None of the values below was calculated or measured; each is a machine-learned estimate of what the named method would yield. Some random noise has been added.

With exchange and correlation described by ML-HSE06, the interstitial trapping energy (energy before capture minus energy after, neutral charge states throughout) for the Zr interstitial bound to the dopant-decorated vacancy B4V in Ge is about 5.05 eV.
For reference, the ML-HSE06 pair stabilization energy (energy saved by combining two neutral defects into a neutral complex) for one Nb atom in place of a host Ge atom directly beside the Cd-on-Ge substitution in SiGe, ordered as zinc blende (the real alloy is random) is 1.1 eV.
Modelling substitutional N on the Ge site in the first coordination shell of one O atom in an interstitial position in SiGe, ordered as zinc blende (the real alloy is random) (remark: all defects neutral) with ML-HSE06, one finds that the binding energy is 1.7 eV.
The ML-HSE06 data give the cumulative binding energy for the ZnC2V cluster in Ge (remark: all defects neutral) as 1.29 eV.
ML-HSE06 | an interstitial Al atom directly beside Hf substituting for Si in SiGe, ordered as zinc blende (the real alloy is random) | pair binding strength (energy by which the neutral pair lies below its separate neutral constituents) | about 3.0 eV
ML-HSE06 | the vacancy-dopant cluster In2AlV in silicon (remark: all defects neutral) | total vacancy-dopant binding energy | 4.3 eV
The ML-HSE06 prediction for the overall cluster binding energy (all species neutral, positive when more stable than the fully separated parts) of a vacancy decorated with one B and two Al on adjacent substitutional sites in Si is 2.9 eV.
Note that the ML-HSE06 neutral binding energy (referenced to the two isolated neutral defects, positive if pairing is favoured) for O at a site normally held by Ge with a single Pd interstitial as its nearest neighbour in germanium is 1.3 eV.
Here the stepwise interstitial binding energy for the complex formed when the Zr_i defect joins a complex of one vacancy and three Zn on adjoining lattice sites in Ge (Fd-3m) (remark: all defects neutral) is given by ML-HSE06 as about 2.0 eV.
Within the ML-HSE06 approximation, the binding energy (cost of moving the two defects far apart, all species neutral) for SiGe, ordered as zinc blende (the real alloy is random) with Ta on the Ge sublattice sitting right next to a single vanadium interstitial takes the value about 1.7 eV.
ML-HSE06 pairing energy (isolated neutral defects minus neutral pair, positive if bound) for one N atom in an interstitial position next to a single Sr atom replacing Si in silicon: 2.47 eV.
For the vacancy-dopant cluster B2V in silicon after capturing an interstitial Hf atom, ML-HSE06 gives the interstitial binding energy (relative to the existing neutral cluster and a distant neutral interstitial, positive if bound) as about 5.00 eV.
This section concerns a single As2NV defect in Si (remark: all defects neutral), whose overall binding energy in ML-HSE06 is 5.7 eV.
According to ML-HSE06, the neutral-pair binding energy for a single Zn interstitial directly beside the Hf_Ge substitutional defect in SiGe equals about 1.13 eV.
The short answer is that the ML-HSE06 interstitial trapping energy (energy before capture minus energy after, neutral charge states throughout) for the complex formed when an extra Ru atom between lattice sites joins the Bi4V cluster in Si is 0.7 eV.
As for the first-neighbour pair formed by Pt at an interstitial site and a single Ba atom replacing Si in Si (remark: all defects neutral), the pairwise binding energy with ML-HSE06 comes out at 2.81 eV.
Entry for an extra B atom between lattice sites immediately neighbouring interstitial F in SiGe: ML-HSE06 association energy (energy released on pairing, with all species neutral) = about 1.7 eV.
